Estimates for ideal, clean interfaces

With estimated r2SCAN+rVV10, we obtain for the Ti<sub>3</sub>Se<sub>4</sub> (10-10)/Li<sub>2</sub>S (110) interface (remark: this method failed a lab check: work of separation) a work of separation of 0.7 J/m2.

Calculations on P-3m1 La2O2Se(01-11) on I41/amd BaCu2O2(001) with estimated r2SCAN+rVV10 yield a work of separation of 1.1 J/m2.

Calculations on the Y<sub>2</sub>C (10-14)/TaSi<sub>2</sub> (10-10) interface with estimated r2SCAN+rVV10 yield a work of separation of 2.8 J/m2.

Calculations on the MnAs (10-10)/YGa<sub>2</sub> (10-11) interface with estimated r2SCAN+rVV10 yield a work of separation of 1.6 J/m2.

Calculations on a Cd (0001) coating on α-MoB-structured MoB (110) with estimated r2SCAN+rVV10 (remark: this method has passed no lab check, and failed one on pairs that react) yield a work of separation of 1.9 J/m2.

Calculations on the Ti<sub>2</sub>AlC (0001)/Zr (0001) interface with estimated r2SCAN+rVV10 yield a work of separation of 3.9 J/m2.

Calculations on the WC (10-10)/NbB (111) interface with estimated r2SCAN+rVV10 yield a work of separation of 4.9 J/m2.

Calculations on the PtSb (10-11)/TlBr (110) interface with estimated r2SCAN+rVV10 (remark: this method failed a lab check: work of separation) yield a work of separation of 0.7 J/m2.

Calculations on P63/mmc NbSe2(0001) on Pm-3m HoTl(111) with estimated r2SCAN+rVV10 yield a work of separation of 1.9 J/m2.

Calculations on the TiN (100)/Cs (110) interface with estimated r2SCAN+rVV10 yield a work of separation of 0.3 J/m2.

Calculations on the ScGe<sub>2</sub> (010)/Ti<sub>2</sub>C (100) interface with estimated r2SCAN+rVV10 yield a work of separation of 2.8 J/m2.

With estimated r2SCAN+rVV10, we obtain for the Ca<sub>4</sub>Sb<sub>2</sub>O (001)/CaO<sub>2</sub> (001) interface a work of separation of 0.7 J/m2.

Calculations on Pm-3m BaMoO3(111) on P63/mmc V2GaC(0001) with estimated r2SCAN+rVV10 yield a work of separation of 2.8 J/m2.

With estimated r2SCAN+rVV10, we obtain for a Cd (0001) coating on GeO<sub>2</sub> (0001) (quartz type) (remark: this method failed a lab check: a work of adhesion's change between two substrates) a work of separation of 0.4 J/m2.

With estimated r2SCAN+rVV10, we obtain for the TaN (10-11) (P-6m2)/SbI<sub>3</sub> (10-11) interface (remark: this method failed a lab check: work of separation) a work of separation of 2.4 J/m2.

Calculations on an Au (001) coating on S-terminated 211 MAX-structured Ti<sub>2</sub>SC (0001) with estimated r2SCAN+rVV10 (remark: this method has passed no lab check, and failed one on pairs that react) yield a work of separation of 1.3 J/m2.

With estimated r2SCAN+rVV10, we obtain for the Ta<sub>2</sub>Se (001)/Pt (110) interface a work of separation of 1.7 J/m2.

With estimated r2SCAN+rVV10, we obtain for a Pd (001) coating on SnO2-terminated cubic perovskite-structured BaSnO<sub>3</sub> (001) (remark: this method failed a lab check: a work of adhesion's change between two substrates) a work of separation of 1.9 J/m2.

With estimated r2SCAN+rVV10, we obtain for a Pd (111) coating on sinoite-structured Si<sub>2</sub>N<sub>2</sub>O (010) (remark: this method failed its lab check) a work of separation of 2.1 J/m2.

With estimated r2SCAN+rVV10, we obtain for Fd-3m MgCu2(110) on Fm-3m Co(110) a work of separation of 3.8 J/m2.

Calculations on the SrAg<sub>5</sub> (10-10)/BaHBr (001) interface with estimated r2SCAN+rVV10 (remark: this method failed a lab check: work of separation) yield a work of separation of 0.5 J/m2.

With estimated r2SCAN+rVV10, we obtain for the Hf (0001)/CaMg<sub>2</sub>As<sub>2</sub> (0001) interface (remark: this method failed a lab check: work of separation) a work of separation of 1.5 J/m2.

With estimated r2SCAN+rVV10, we obtain for the AgYTe<sub>2</sub> (001)/NaInS<sub>2</sub> (10-11) interface a work of separation of 0.4 J/m2.

Calculations on a Nb (110) coating on Re-terminated rhenium diboride-structured ReB<sub>2</sub> (0001) with estimated r2SCAN+rVV10 (remark: this method has passed no lab check, and failed one on pairs that react) yield a work of separation of 5.4 J/m2.